However they are worded, all statements below give machine-learned estimates of the named method's results, not calculations or measurements. Some random noise has been added.

Our ML-predicted r²SCAN estimate of the segregation energy for the cobalt interstitial at the Ta5Si3/Ge(001) interface (remark: an idealized interface) is -2.02 eV.
The ML-predicted r²SCAN interfacial segregation energy for one zirconium atom in an interstitial position at the interface between Nb4N5 and Si(001) (remark: an idealized interface) is about -3.36 eV.
The short answer is that the ML-predicted r²SCAN segregation energy for a single hydrogen interstitial at the interface between RhGa (relaxed from COD 1540930) and Si(001) (remark: an idealized interface) is -0.69 eV.
The short answer is that the ML-predicted r²SCAN dopant segregation energy for an interstitial tungsten atom at the Si(001) face beneath a layer of Ca5Ge3 (remark: an idealized interface) is -1.9 eV.
The ML-predicted r²SCAN data give the best-site segregation energy for one beryllium atom in place of a host Si atom located at the SiGe(001)/HfO1.22N0.52 boundary (remark: an idealized interface; a learned potential made the glass) as -0.62 eV.
System: a single silver interstitial at the interface of Si(111) with an overlayer of La (fcc) (remark: an idealized interface); functional: ML-predicted r²SCAN; interface segregation energy (referenced to the dopant inside the semiconductor, negative if the best interface site attracts it): -2.8 eV.
In the ML-predicted r²SCAN description of bismuth on a host lattice site at the SiGe(001) face beneath a layer of YSi (remark: an idealized interface), the segregation energy (minimum dopant energy over interface sites minus its energy within the semiconductor) is -1.3 eV.
Property: energy of segregation (dopant at the optimal interface site minus dopant in the semiconductor); system: one silver atom in an interstitial position placed at the La5Si3-on-SiGe(001) interface (remark: an idealized interface); ML-predicted r²SCAN value: about -2.84 eV.
According to ML-predicted r²SCAN, the dopant segregation energy (best interface site relative to the semiconductor interior, negative if the interface is preferred) for an extra cobalt atom between lattice sites at an interface site in the V5Si3/SiGe(001) stack (remark: an idealized interface) equals -2.8 eV.
Applied to gold at an interstitial site at the interface that Si(001) forms with Sr (remark: an idealized interface), ML-predicted r²SCAN gives the segregation energy (minimum dopant energy over interface sites minus its energy within the semiconductor) as about -4.2 eV.
ML-predicted r²SCAN segregation energy (minimum dopant energy over interface sites minus its energy within the semiconductor) for the aluminum-on-Si substitution at the buried interface of Ni3Sn4-covered Si(001) (remark: an idealized interface): -1.30 eV.
Modelling the Os/Si(001) interface with an extra chlorine atom between lattice sites (remark: an idealized interface) with ML-predicted r²SCAN, one finds that the segregation energy (minimum dopant energy over interface sites minus its energy within the semiconductor) is -2.99 eV.
If ML-predicted r²SCAN is used for one bismuth atom in place of a host Si atom at the boundary between Si(001) and a film of HfRu (remark: an idealized interface), the resulting interface segregation energy (referenced to the dopant inside the semiconductor, negative if the best interface site attracts it) is about -0.84 eV.
The segregation energy (energy change on moving the dopant from inside the semiconductor to its most stable interface site) for an extra tantalum atom between lattice sites at the interface of Si(111) with an overlayer of BeAu (remark: an idealized interface), according to ML-predicted r²SCAN, is -2.3 eV.
Based on ML-predicted r²SCAN, the bulk-to-interface transfer energy (dopant energy at the best interface site minus that in the semiconductor) for an extra sodium atom between lattice sites at the boundary between SiGe(001) and a film of ErGa2 (remark: an idealized interface) is estimated at -0.06 eV.
At the ML-predicted r²SCAN level, the segregation energy (negative when the best interface site is more stable than a site inside the semiconductor) for one phosphorus atom in place of a host Si atom at the buried interface of Sr-covered SiGe(001) (remark: an idealized interface) is about -1.89 eV.
